Predictions of a model fitted to DFT (not first-principles results)

- Xe(110)/cubic HfO2(110): ML-r2SCAN+rVV10 (remark: this method failed a lab check) work of separation W_sep 0.21 J m-2
- Ti2GaN(0001)/MgBe2N2(0001): ML-r2SCAN+rVV10 (remark: this method failed a lab check) work of separation W_sep 1.71 J m-2
- P63/mmc VP(10-10) on P213 RuGe(100): ML-r2SCAN+rVV10 (remark: this method failed a lab check) work of separation W_sep 2.68 J m-2
- Fm-3m NaI(100) on I4/mcm FeSn2(100): ML-r2SCAN+rVV10 (remark: this method failed a lab check) work of separation W_sep 0.40 J m-2
- hexagonal C(0001)/CrSBr(001): ML-r2SCAN+rVV10 (remark: this method failed a lab check) work of separation W_sep 0.27 J m-2
- Fm-3m BaSe(100) on Fd-3m LaRh2(100): ML-r2SCAN+rVV10 (remark: this method failed a lab check) work of separation W_sep 1.33 J m-2
- InSe(0001) (P-6m2)/CdF2(111): ML-r2SCAN+rVV10 (remark: this method failed a lab check) work of separation W_sep 0.33 J m-2
- ZnRh2O4(111)/LaPt2(111): ML-r2SCAN+rVV10 (remark: this method failed a lab check) work of separation W_sep 4.18 J m-2
- TiO2(100) (P42/mnm)/Rb2PtCl6(100): ML-r2SCAN+rVV10 (remark: this method failed a lab check) work of separation W_sep 0.21 J m-2
- Cr5B3(001)/Ca2V2O7(001): ML-r2SCAN+rVV10 (remark: this method failed a lab check) work of separation W_sep 2.55 J m-2
- R-3m La2GeI2(0001) on I4/mmm K2MgH4(001): ML-r2SCAN+rVV10 (remark: this method failed a lab check) work of separation W_sep 0.15 J m-2
- P-3m1 Ag2F(01-11) on R-3c InF3(01-12): ML-r2SCAN+rVV10 (remark: this method failed a lab check) work of separation W_sep 0.86 J m-2
- IrF3(01-12)/GaSb(100): ML-r2SCAN+rVV10 (remark: this method failed a lab check) work of separation W_sep 1.84 J m-2
- tetragonal ZrO2(001)/Mn3Ga(001): ML-r2SCAN+rVV10 (remark: this method failed a lab check) work of separation W_sep 2.04 J m-2
- YSe(100)/hexagonal MoTe2(0001), lattice match 2: ML-r2SCAN+rVV10 (remark: this method failed a lab check) work of separation W_sep 0.66 J m-2
- tetragonal YSi2(001)/ferroelectric orthorhombic HfO2(100): ML-r2SCAN+rVV10 (remark: this method failed a lab check) work of separation W_sep 1.15 J m-2
- Ag3PO4(110)/Ba3P4(010): ML-r2SCAN+rVV10 (remark: this method failed a lab check) work of separation W_sep 1.53 J m-2
- Cs2P3(111)/hexagonal Si3N4(10-10): ML-r2SCAN+rVV10 (remark: this method failed a lab check) work of separation W_sep 1.03 J m-2
- TiO2(112) (I41/amd)/Ba2TiSi2O8(110): ML-r2SCAN+rVV10 (remark: this method failed a lab check) work of separation W_sep 1.15 J m-2
- KPrS2(10-14)/WO3(001): ML-r2SCAN+rVV10 (remark: this method failed a lab check) work of separation W_sep 0.47 J m-2
- P63/mmc C(0001) on Immm Sr2PdO3(001): ML-r2SCAN+rVV10 (remark: this method failed a lab check) work of separation W_sep 0.47 J m-2
- Na(100)/Ta2O5(110), lattice match 3: ML-r2SCAN+rVV10 (remark: this method failed a lab check) work of separation W_sep 1.24 J m-2
- Cr2AlC(10-10)/Nd2O2Te(101), lattice match 2: ML-r2SCAN+rVV10 (remark: this method failed a lab check) work of separation W_sep 0.84 J m-2
- BaS(100)/ScNi2(100): ML-r2SCAN+rVV10 (remark: this method failed a lab check) work of separation W_sep 1.42 J m-2